Estimates from a network trained on simulations for real and hypothetical materials (not calculations):

Formula  Symmetry  Theory  Result
Ba2RhSn8  P4/mmm  ML-r²SCAN  speed of longitudinal sound waves 3.54 km/s
Sb4Mo3O17  Amm2  ML-r2SCAN+U  mass density 5.38 g/cm^3
ThAl3  Pm-3m  ML-r²SCAN  average volume per atom 21.2 A^3/atom
CsNaSe  P4/nmm, tetragonal  ML-r2SCAN+rVV10  hole DOS effective mass 3.66 m_e